ML estimates (not simulated directly):

When Sr2BeS3 (P-1) is calculated with ML-r2SCAN meta-GGA (remark: without LO-TO splitting), the highest-frequency Γ mode without LO–TO splitting is 599 cm^-1.
We ran ML-r²SCAN+rVV10 on Mg (0001)/bixbyite-structured In<sub>2</sub>O<sub>3</sub> (110) (remark: this method failed a lab check) and found that its interfacial cleavage energy is 2.02 J/m2.
We ran ML-HSE06 hybrid DFT on a N-on-O substitution (N<sub>O</sub>) in triclinic Ti<sub>7</sub>V(CO<sub>3</sub>)<sub>16</sub> (P-1) (remark: further charges may be stable) and found that its transition level ε(−1/0) measured from the VBM is 1.44 eV.
When the interface of Al<sub>x</sub>Ga<sub>1−x</sub>Sb (x = 0.6875) with AlAs<sub>1−x</sub>Sb<sub>x</sub> (x = 0.75) on InAs(110) is calculated with ML-HSE06 with spin–orbit coupling (remark: this method failed a lab check), the electron barrier from the first layer into the second layer is -0.04 eV.
We ran ML-r²SCAN+rVV10 on non-crystalline AsSbTe (atomic ratio As:Sb:Te = 70:14:16) (remark: a learned potential made the glass) and found that its per-atom formation energy is 0.12 eV atom⁻¹.
When an Ar (110)/AlN (10-10) stack, lattice match 2 is calculated with ML-r²SCAN+rVV10 with HSE06 band edges, the hole barrier from the film into the substrate is -4.58 eV.
We ran ML-r²SCAN+rVV10 on monolayer SnS contacted by PdTe<sub>2</sub> and found that its ideal work of separation (unrelaxed) is 0.39 J/m2.
We ran ML-r2SCAN meta-GGA on tetragonal Sr<sub>3</sub>FeO<sub>4</sub>F (I4/mcm) and found that its static dielectric constant κ is 20.6.
We ran ML-HSE06 hybrid DFT on tetragonal MgMn<sub>2</sub>Cr<sub>2</sub> (I4/mmm) and found that its estimated band gap is 0.00 eV.
We ran ML-r2SCAN meta-GGA on hexagonal ScTa<sub>7</sub>Mn<sub>12</sub>Si<sub>4</sub> (P6<sub>3</sub>/mmc) (remark: without LO-TO splitting) and found that its highest-frequency Γ mode without LO–TO splitting is 435 cm^-1.
We ran ML-r2SCAN meta-GGA on Hf and Y on each other's sites in Y5Hf3N8 (R-3m) (charge: 0) and found that its ΔE for site exchange of a nearby atom pair is -0.05 eV.
When the Yb<sub>3</sub>Ge<sub>5</sub>–GaN (0001) interface is calculated with ML-r²SCAN with HSE06 band edges (remark: this method failed a lab check), the electron injection barrier is 1.04 eV.
We ran ML-r²SCAN+rVV10 on rhombohedral RbZr<sub>2</sub>InSe<sub>8</sub>S<sub>2</sub> (R-3m) and found that its bulk modulus B<sub>0</sub> is 26.8 GPa.
When the (1 1 0) face of tetragonal Al<sub>2</sub>GeO<sub>4</sub> (I-42d) (from the bulk band edges) is calculated with ML-HSE06 hybrid DFT, the E<sub>vac</sub> − E<sub>VBM</sub> is 7.32 eV.
When non-crystalline GeSiSe (atomic ratio Ge:Si:Se = 7:38:55) is calculated with ML-r²SCAN+rVV10 (remark: a learned potential made the glass), the per-atom formation energy is -0.27 eV atom⁻¹.
When amorphous Se82Mg18 oxynitride with 8% N is calculated with ML-r2SCAN meta-GGA (remark: a learned potential made the glass), the estimated electronic gap counting tail states is 2.84 eV.
When Ba2Mg4XeCl14 (P-31m) is calculated with ML-HSE06 hybrid DFT, the estimated band gap is 3.92 eV.
When a crystalline V<sub>3</sub>Mo gate on a-Al<sub>2</sub>O<sub>3</sub>, with 4.5 interfacial O atoms per nm² is calculated with ML-r2SCAN meta-GGA (remark: a learned potential made the glass), the work of separation W<sub>sep</sub> without relaxation is 2.26 J/m2.
When interstitial H in C9H8N2S (P43) (in the growth that favours it most) is calculated with ML-r²SCAN with HSE06 band edges (remark: further charges may be stable), the energy of defect formation with the Fermi level at the gap centre is 1.50 eV.
We ran ML-r2SCAN meta-GGA on Ac2AlP3 (Pnma) and found that its r2SCAN-calculated ε<sub>inf</sub> is 10.8.
We ran ML-r²SCAN+rVV10 on VSBr (C2/m) and found that its electron band mass is 3.7 mₑ.
We ran an ML model of the study of adsorption in HSE06+D4 (starting from r²SCAN's structures) on the (0001) surface of Ta2MnPd3 (P63/mmc) and found that its ΔE_H* (HSE06+D4) is -0.87 eV.
We ran ML-r²SCAN+rVV10 with HSE06 band edges on a Si (110)/La<sub>2</sub>Si<sub>2</sub>O<sub>7</sub> (001) stack and found that its hole barrier from the film into the substrate is 3.66 eV.
We ran ML-r2SCAN meta-GGA on the (20-21) face of hexagonal SrLuYO<sub>4</sub> (P-6) and found that its E<sub>surf</sub> is 1.16 J/m2.
We ran ML-r²SCAN+rVV10 on bilayer ScHCl (remark: this method failed a lab check) and found that its reversible work of separation per unit interface area is 0.232 J/m2.
We ran ML-HSE06 hybrid DFT on Al on Si's site in Cd2Si2AsP3 (C2) (remark: further charges may be stable) and found that its transition level ε(−1/0) measured from the VBM is 0.02 eV.
When triclinic SmBO<sub>3</sub> (P-1) is calculated with ML-r2SCAN meta-GGA (remark: without LO-TO splitting), the highest-frequency Γ mode without LO–TO splitting is 1372 cm^-1.
When AlTe₁₂IrI₆ (No. 14) (temperature: 300 K) is calculated with ML-r²SCAN+rVV10, the lattice thermal conductivity κ<sub>pure</sub> of isotopically pure material is 0.45 W/m·K.
When orthorhombic Ag<sub>2</sub>ReSnS<sub>4</sub> (Pmn2<sub>1</sub>) is calculated with ML-r2SCAN meta-GGA, the estimated band gap is 0.67 eV.
We ran ML-r²SCAN+rVV10 on tetragonal KNdCl<sub>4</sub> (P4/nbm) and found that its hole mass is 2.78 mₑ.
We ran ML-r²SCAN+rVV10 on amorphous Mg60Sr29Fe11 oxide (remark: a learned potential made the glass) and found that its elastic modulus is 87 GPa.
We ran ML-r2SCAN meta-GGA on trigonal Sc<sub>3</sub>ZnIn<sub>2</sub> (P321) and found that its bulk modulus B<sub>0</sub> is 74 GPa.